Compound, Space group, Case, Method, Remark, Result
a-(Al2O3)0.472(La2O3)0.38(SiO2)0.148, -, -, ML-HSE06, a learned potential made the glass, predicted gap with tail states 5.3 eV
Na4YZr3, "Cm, no. 8", (11-3) surface, ML-r2SCAN, -, work function 2.9 eV
MnPdRhS4, "Imma, no. 74", (031) surface, ML-r2SCAN, -, work function 5.4 eV
amorphous S49Zn39Ga12 oxide, -, -, ML-r2SCAN, a learned potential made the glass, static dielectric constant 7.4